Learned estimates of DFT results:

We ran ML-HSE06 on Li6CaBr8 (Fm-3m, cubic) and found that its predicted band gap is 6.16 eV.
We ran ML-HSE06 on EuHg6P16Se (P1, triclinic) and found that its predicted band gap is 0.20 eV.
We ran ML-DD-RSH-CAM with spin-orbit coupling on Li2BaSe2 (P-3m1, trigonal) and found that its predicted band gap is 3.99 eV.
We ran ML-HSE06 on Ca2AsP (P3m1, trigonal) and found that its predicted band gap is 0.56 eV.
We ran ML-HSE06 on olivine-type sodium tetrachlorozincate and found that its predicted band gap is 6.10 eV.
We ran ML-HSE06 on LiNb3Mo2O14 (R-3m, rhombohedral) and found that its predicted band gap is 3.55 eV.
When RbInP2S7 (C2, monoclinic) is calculated with ML-DD-r2SCANH with spin-orbit coupling, the predicted band gap is 3.91 eV.
When CuTePS (R3m, rhombohedral) is calculated with ML-HSE06+D3, the predicted band gap is 0.67 eV.
When Y2GaTeSeBr3H2 (P-1, triclinic) is calculated with ML-HSE06, the predicted band gap is 3.09 eV.
We ran ML-DD-r2SCANH with spin-orbit coupling on PdSn5Ge12O36 (R3m, rhombohedral) and found that its predicted band gap is 4.07 eV.
When AgCuMgSiTe4 (I-4, tetragonal) is calculated with ML-HSE06, the predicted band gap is 1.54 eV.
When Mg4ScTi2Ga4O7 (P1) is calculated with ML-HSE06, the predicted band gap is 0.00 eV.